ML-r2SCAN+U predicts that a (10-11) slab of Zn2SrF6 (P-31m) (from the bulk band edges) has an ionization energy of 8.42 eV.
ML-r²SCAN gives a neutral vacancy on the Cs sublattice (V_{Cs}) in Cd2Cs2O3 (I4_1/amd) (Cs-rich limit) a formation energy of 3.13 eV.
ML-HSE06 + spin-orbit coupling gives the interface of In0.1875Al0.125Ga0.6875As with MgSe, strained to In0.25Ga0.75As (001) (remark: this method failed a lab check) a ΔE_v (In0.1875Al0.125Ga0.6875As relative to MgSe) of 1.80 eV.
ML-HSE06 gives TlBiPO4·6H2O (Pmn2_1) a predicted E_g of 4.58 eV.
ML-r2SCAN+U+rVV10 predicts that MnCuCs2Cl6 (P4/nmm) has an effective mass of electrons of 0.89 mₑ.
ML-r2SCAN+rVV10 with HSE06 band edges gives Ce(001) in contact with Ti-terminated CaTiO3(010) a φ_Bn of 0.06 eV.
ML-r²SCAN gives the (111) surface of Ni3B (Pnma) a workfunction of 4.77 eV.
ML-r²SCAN gives Ba3Te4O11 (P-1) (remark: without LO-TO splitting) an ω_max(Γ) of 785 cm⁻¹.
ML-r²SCAN gives the (010) surface of CoRhSb2 (Pmc21) a surface formation energy of 1.03 J/m^2.
ML-HSE06 + spin-orbit coupling predicts that the interface of Ge with AlGaAs (Al content 37.5%), strained to InP (001) (remark: this method failed a lab check) has a ΔE_c (Al0.375Ga0.625As relative to Ge) of 0.39 eV.
ML-r²SCAN gives CuPdV3 (I4mm) a bulk modulus B of 161 GPa.
ML-r2SCAN+rVV10 predicts that amorphous Sn59Sb21Bi20 oxide (remark: a learned potential made the glass) has an energy of formation ΔE_f of -1.65 eV per atom.
ML-r²SCAN gives the YGa6/diamond(110) metal-semiconductor junction a specific interfacial energy of 3.53 J/m^2.
ML-r2SCAN+rVV10 gives Rb2SiAs2 (Ibam) a directionally averaged lattice thermal conductivity κ_l at 300 K for a monoisotopic composition (Peierls–Boltzmann equation, r2SCAN) of 1.51 W/(m·K).
ML-HSE06 predicts that PdOF2 (P-1) has a predicted E_g of 2.06 eV.
ML-PBE0 predicts that Zr2HfO6 (Pca2_1) has a predicted E_g of 6.52 eV.
ML-HSE06 gives Ni2Ta2Ca6O13 (P3) a predicted E_g of 4.69 eV.
ML-r2SCAN+rVV10 gives Te0.79S0.14Al0.07 glass (remark: a learned potential made the glass) a density of 5.23 g/cm3.
ML-r2SCAN+rVV10 gives P-3m1 PtTe2(0001) on Ia-3 Lu2O3(100) (remark: this method failed a lab check) an ideal work of separation (W_sep) of 0.68 J/m^2.
ML-r²SCAN predicts that a (102) slab of Ga2NiO4 (I4_1/amd) has a surface formation energy of 1.49 J/m^2.
ML-r²SCAN gives Ba0.44Nb0.39Mg0.17O1.59 glass (remark: a learned potential made the glass) a static k value of 14.6.
ML-r²SCAN predicts that LuLa2Sb5O12 (I-43m) has a m_h of 6.0 mₑ.
ML-r²SCAN gives SmCoCa2 (P2_1/m) a G of 14.0 GPa.
ML-r²SCAN gives V2Hf2NiN3 (P3) a heat of formation of -1.31 eV per atom.
ML-r2SCAN+rVV10 predicts that the Ag3Sn(100)/hexagonal C(0001) interface (remark: this method failed a lab check) has an ideal work of separation (W_sep) of 0.39 J/m^2.
ML-r2SCAN+rVV10 gives amorphous Si52H26N22 at 2.199 g/cm³ (remark: a learned potential made the glass) a Young modulus of 97 GPa.
ML-r2SCAN+rVV10 gives 2L-PdP2S6 (remark: this method failed a lab check) a work of adhesion (W_ad) of 0.264 J/m^2.
ML-r2SCAN with hybrid band edges gives amorphous HfO2 on GaAs (remark: a learned potential made the glass; this method failed a lab check) a conduction-band offset ΔE_c (HfO2 relative to GaAs) of 2.07 eV.
ML-PBEsol gives a (011) slab of Cu3LuBaBO7 (Pmmm) a surface formation energy of 0.86 J/m^2.
ML-r2SCAN+rVV10 predicts that TiPtSe4 (C2/m) (at T = 300 K) has a lattice thermal conductivity κ_l in the absence of isotopic disorder of 11.0 W/(m·K).
ML-r²SCAN gives AlCuLa (P-62m) a G of 29.7 GPa.
ML-r²SCAN predicts that InZn2Ti5TaN9 (P4/mmm) has a heat of formation of -1.19 eV per atom.